Crystal & Theory & Remark & Work of separation [J m-2] \\
\hline
hexagonal PtSb (10-11)/monoclinic MgMoO₄ (110) & ML-r2SCAN+rVV10 & this method failed a lab check & 0.50 \\
tetragonal CuAlS₂ (101)/cubic ZnS (110) & ML-r2SCAN+rVV10 & this method failed a lab check & 0.69 \\
marcasite-type NiSb₂ (101)/tetragonal NdOBr (001) & ML-r2SCAN+rVV10 & this method failed a lab check & 0.26 \\
tetragonal Sn (101)/monoclinic MgGeO₃ (110) & ML-r2SCAN+rVV10 & this method failed a lab check & 0.48 \\